Output of a DFT surrogate for known or invented materials:

ML-rev-vdW-DF2 predicts that F₆O₂PSb (space group No. 65) has an E_form of -2.32 eV/atom. ML-r²SCAN gives the (11-23) surface of LiMn3AlO8 (space group R-3m) a surface formation energy of 1.29 J m⁻².